Estimates for ideal, clean interfaces

Formula	Functional	Remark	Work of separation [J/m2]
Fm-3m CdF2(110) on P63/mmc BaAgP(10-10)	ML-predicted r2SCAN+rVV10	-	1.06
Ta$_{2}$Si(101) on PrSF(001)	ML-predicted r2SCAN+rVV10	this method failed a lab check: work of separation	1.66
I4/mcm Co2B(211) on P63/mcm Mn5Ge3(10-10)	ML-predicted r2SCAN+rVV10	-	3.35
R-3m Sb(01-15) on Fm-3m K2Pt(110)	ML-predicted r2SCAN+rVV10	this method failed a lab check: work of separation	0.88